Estimates for ideal, clean interfaces

ML-predicted r2SCAN+rVV10 predicts that the Mo(110)/HfGeO4(112) interface (remark: this method failed a lab check: a work of adhesion's change between two substrates) has a work of separation W_sep of 2.8 J/m^2.

ML-predicted r2SCAN+rVV10 predicts that MoC(10-10) (P-6m2) deposited on MgCl2(0001) (P-3m1) (remark: this method failed a lab check: work of separation) has a work of separation W_sep of 0.4 J/m^2.

ML-predicted r2SCAN+rVV10 gives LaPb3(110) (Pm-3m) deposited on CoPt(001) (P4/mmm) a work of separation W_sep of 2.6 J/m^2.

ML-predicted r2SCAN+rVV10 predicts that P4/nmm LaCuOSe(102) on F-43m CuI(110) has a work of separation W_sep of 0.6 J/m^2.

ML-predicted r2SCAN+rVV10 gives the Ir(111)/W2C(101) interface (remark: this method has passed no lab check, and failed one on pairs that react) a work of separation W_sep of 4.7 J/m^2.

ML-predicted r2SCAN+rVV10 gives HoTl(111) (Pm-3m) deposited on NdHg(111) (Pm-3m) a work of separation W_sep of 2.3 J/m^2.

ML-predicted r2SCAN+rVV10 predicts that KMgH3(110) (Pm-3m) deposited on NaBr(100) (Fm-3m) has a work of separation W_sep of 0.4 J/m^2.

ML-predicted r2SCAN+rVV10 predicts that Zr3Si(100) (P42/n) deposited on TiO2(112) (I41/amd) (remark: this method failed a lab check: work of separation) has a work of separation W_sep of 2.3 J/m^2.

ML-predicted r2SCAN+rVV10 gives P63/mcm Ti5Si3(10-10) on Pm-3m Ti3InN(110) a work of separation W_sep of 4.6 J/m^2.

ML-predicted r2SCAN+rVV10 gives Pnma Pt3Ge2(001) on Im-3m V(111) a work of separation W_sep of 4.1 J/m^2.

ML-predicted r2SCAN+rVV10 gives Cd(0001) (P63/mmc) deposited on Zr5Te4(110) (I4/m) a work of separation W_sep of 0.9 J/m^2.

ML-predicted r2SCAN+rVV10 gives Ru(10-10) (P63/mmc) deposited on LaCuO3(01-12) (R-3c) a work of separation W_sep of 4.1 J/m^2.

ML-predicted r2SCAN+rVV10 gives Cu3Sn(001) (Pmmn) deposited on Si(111) (Fd-3m) (remark: this method failed a lab check: work of separation) a work of separation W_sep of 2 J/m^2.

ML-predicted r2SCAN+rVV10 predicts that P63/mmc Cr2AlC(10-10) on Im-3m Nb(110) has a work of separation W_sep of 3.5 J/m^2.

ML-predicted r2SCAN+rVV10 gives Y5Si3(10-10) (P63/mcm) deposited on LaOBr(001) (P4/nmm) (remark: this method failed a lab check: work of separation) a work of separation W_sep of 0.6 J/m^2.

ML-predicted r2SCAN+rVV10 predicts that ScSb(100) (Fm-3m) deposited on ScPt3(111) (Pm-3m) has a work of separation W_sep of 2.4 J/m^2.

ML-predicted r2SCAN+rVV10 gives Ni3N(0001) (P6322) deposited on CdTe(111)A (F-43m) (remark: this method failed a lab check: work of separation) a work of separation W_sep of 1.8 J/m^2.

ML-predicted r2SCAN+rVV10 gives TaN(11-20) (P-6m2) deposited on V3Sb(110) (Pm-3n) a work of separation W_sep of 5.3 J/m^2.

ML-predicted r2SCAN+rVV10 gives NbIr(101) (P4/mmm) deposited on TiAl3(112) (I4/mmm) a work of separation W_sep of 4.4 J/m^2.

ML-predicted r2SCAN+rVV10 predicts that CuSbS2(001) (Pnma) deposited on LaN(100) (Fm-3m) has a work of separation W_sep of 1.1 J/m^2.

ML-predicted r2SCAN+rVV10 predicts that P4/mmm NbIr(110) on Fd-3m ZnAl2O4(100) (remark: this method failed a lab check: work of separation) has a work of separation W_sep of 3.5 J/m^2.

ML-predicted r2SCAN+rVV10 predicts that BaMoO4(112) (I41/a) deposited on AlF3(01-12) (R-3c) has a work of separation W_sep of 1 J/m^2.

ML-predicted r2SCAN+rVV10 gives Pt2Si(101) (I4/mmm) deposited on RbI(100) (Fm-3m) (remark: this method failed a lab check: work of separation) a work of separation W_sep of 0.6 J/m^2.

ML-predicted r2SCAN+rVV10 gives Pm-3m ThRh3(111) on Fd-3m LuIr2(111) a work of separation W_sep of 3.9 J/m^2.